orthorhombic Ni₂Si (101)/ilmenite-type CaSnO₃ (01-12) Schottky contact, fit 2 by ML-r2SCAN+rVV10 with HSE06 band edges (remark: this method failed a lab check) → Schottky barrier Φn 1.27 eV
3C-Ag (100)/B1 CdO (100) Schottky contact, fit 2 by ML-r2SCAN+rVV10 with HSE06 band edges (remark: this method failed a lab check) → Schottky barrier Φn -0.72 eV
R-3m Bi(0001) on Pnna BiTaO4(100), fit 2 by ML-r2SCAN+rVV10 with HSE06 band edges (remark: this method failed a lab check) → Schottky barrier Φn 1.05 eV
orthorhombic Pd₂B (110)/cubic InSb (111)A Schottky contact by ML-r2SCAN+rVV10 with HSE06 band edges (remark: this method failed a lab check) → Schottky barrier Φn 0.01 eV
orthorhombic Ni₂Si (001)/trigonal Se (10-10) Schottky contact by ML-r2SCAN+rVV10 with HSE06 band edges (remark: this method failed a lab check) → Schottky barrier Φn 1.03 eV
hexagonal AuSn (10-11)/orthorhombic CaNb₂O₄ (011) Schottky contact by ML-r2SCAN+rVV10 with HSE06 band edges (remark: this method failed a lab check) → Schottky barrier Φn 1.69 eV
I4/mmm In(101) on Fd-3m ZnFe2O4(110) by ML-r2SCAN+rVV10 with HSE06 band edges (remark: this method failed a lab check) → Schottky barrier Φn 0.90 eV
I4/mmm In(101) on F-43m AlAs(110) by ML-r2SCAN+rVV10 with HSE06 band edges (remark: this method failed a lab check) → Schottky barrier Φn 1.00 eV